A machine-learned model estimated all of the following values to approximate the stated functional; they are not calculations or measurements. Some random noise has been added.

In this work, the association energy (energy released on pairing, with all species neutral) for wurtzite BeO containing Fe at an interstitial site and an interstitial C atom as nearest neighbours at the ML-predicted HSE06 level is 4.7 eV.
For the nearest-neighbour configuration of Co substituting for Ga and the F_O substitutional defect in Ga2O3 (C2/m), the ML-predicted HSE06 pair binding energy (neutral charge states, negative if unbound) is 0.5 eV.
Evaluating the neutral-pair binding energy (positive when the pair is more stable than its separate neutral parts) for In2O3 (Ia-3) with an extra H atom between lattice sites sitting right next to H at an interstitial site with ML-predicted HSE06 gives 0.6 eV.
ML-predicted HSE06 | an interstitial Ag atom paired with one Ru atom in place of a host Sn atom at nearest-neighbour distance in rutile SnO2 | pair binding strength (energy by which the neutral pair lies below its separate neutral constituents) | 2.2 eV
In the case of the N monovacancy and interstitial W on neighbouring sites in BN (F-43m), the pairing energy (isolated neutral defects minus neutral pair, positive if bound) from ML-predicted HSE06 is 7.4 eV.
According to ML-predicted HSE06, the neutral-state binding energy for one Bi atom in place of a host O atom next to the Li-on-Al substitution in Al2O3 (R-3c) equals about 5.6 eV.
The ML-predicted HSE06 functional places the pair binding energy for a defect pair in anatase TiO2 with one Zn atom in an interstitial position next to Te at a site normally held by O (remark: all defects neutral) at about -0.22 eV.
The neutral complex binding energy that ML-predicted HSE06 assigns to the H-on-N substitution with O on the N sublattice as its nearest neighbour in GaN is 1.9 eV.
For a system consisting of a single Cd atom replacing W and substitutional Bi on the W site on neighbouring sites in monolayer WS2, the ML-predicted HSE06 neutral binding energy (referenced to the two isolated neutral defects, positive if pairing is favoured) is 1.46 eV.
